Surrogate-model predictions

## zincblende gallium arsenide, As–Ge complex (AsGa–GeGa)
ML-estimated DFT-HSE06 results
association energy (As_{Ga}•• + Ge_{Ga}• -> (As_{Ga}-Ge_{Ga})•••, positive means attraction): -0.57 eV